Machine-learning estimates, not calculations

Q: What does estimated HSE06 give for the 1NN complex of Be substituting for Si with the Al_C substitutional defect in 3C-SiC?
A: The energy lowering upon pairing, Al_C(+2) + Be_Si(0) + h⁺ → Al_C–Be_Si(+3) is 3.06 eV.

Task: estimate the ML-estimated HSE06 result for As on Si's site next to interstitial Cu in zinc-blende SiGe [F-43m] (an ordered alloy).
Answer: binding energy of the neutral pair 0.7 eV